Approximate values: calculated results with some random noise added.

In approximate r2SCAN with hybrid band edges, the hole barrier associated with an a-BeO0.61N0.26 gate dielectric on InGaSb2 (remark: a learned potential made the glass; this method failed its lab check) is about 1.9 eV.
Entry for the complex formed by a Cl dopant on an O site and a Zn dopant on a Ga site (Cl_O–Zn_Ga) in monoclinic gallium sesquioxide: approximate r2SCAN lowest energy found relative to the nearest pair (charge 0, 4.49 Å apart) = 0.48 eV.
For the migration barrier (along [1 0 1]) for Mo_i migration in monoclinic hafnium(IV) oxide (+2 charge state, unpaired electrons: 2), the approximate HSE06 value is 3.19 eV.
The transition level below conduction band (0/-1) obtained with approximate HSE06 for N on O's site next to Y on Ge's site in α-quartz GeO2 (P3121) (remark: N_O–Y_Ge can rearrange into a lower defect) is about 2.26 eV.
The approximate r2SCAN functional places the migration barrier (in all three dimensions) for diffusion of the Co_Au-v_Au complex in gold at about 0.22 eV.
Q: What is the approximate HSE06 binding energy (positive if they attract) (between neutral defects) for the complex formed by a N dopant on an O site and an interstitial F atom (N_O–F_i) in monoclinic hafnium(IV) oxide (remark: N_O–F_i(0) can rearrange into a lower defect; N_O–F_i can rearrange into a lower defect; the host may rearrange around F_i(0); F_i can rearrange into a lower defect)? A: 2.22 eV.
Density functional theory with approximate r2SCAN puts the transition level above valence band (+1/-1) for interstitial F next to interstitial O in diamond-cubic Ge (Fd-3m) at 0.01 eV.
Note on a substitutional Te impurity (Ge or Si site) at the Si0.75Ge0.25-on-Si(110) interface (0.6 × 10¹⁴ atoms per square centimeter) (remark: the alloy is an ordered stand-in): segregation energy (from the interior of Si0.75Ge0.25) with approximate r2SCAN is 0.04 eV.
Turning to the arsenic dopant replacing germanium at site 6 of atomic plane 4 (coordinated by 2 Ge and 2 Si) at the interface between Si0.5Ge0.5 and amorphous Ti0.50(Si,Ge)0.50, wide sample 6, the approximate r2SCAN (Ansatz, on VASP's structure) segregation energy from the bulk amounts to about -0.83 eV.
Next is the complex formed by an As dopant on a Si site and a Ga dopant on a Si site (As_Si–Ga_Si) in α-quartz silicon(IV) oxide, where approximate r2SCAN puts the transition level above valence band (+1/0) at about 0.28 eV.
For the In0.25Ga0.75N-on-GaN(0001) heterointerface, we find the approximate r2SCAN conduction band offset (In0.25Ga0.75N less GaN) to be about -0.6 eV.
